Estimates, from a fitted model

For each compound: ML-estimated formation energy [eV per atom]; ML-estimated total thermal conductivity [W/(m K)]; ML-estimated compression modulus [GPa]
LaGe12 is -0.13 13.9 74
Ag3KI4 is -0.65 0.222 14.6
CuCd4 is 0.01 74 62
RuH is 0.05 56 261
MgAs is -0.59 2.34 54
NaAs7S11 is -0.29 1.12 18.6
Ge3Ir is -0.11 9.0 129
SnK2F6 (P-3m1, #164) is -2.98 2.69 26.3
Ta2Sr4O9 is -3.29 2.30 97
Ti5Yb is -0.01 8.1 81
EuLa2Te4 is -1.83 0.88 46.0
CaIF is -3.03 2.33 24.4
Ag3SbS4 is -0.17 0.487 41.0
Nb2Pr4O11 is -3.50 1.63 125
Gd2RbCl7 is -2.57 0.98 28.4
Cu3Zr is -0.17 31.4 124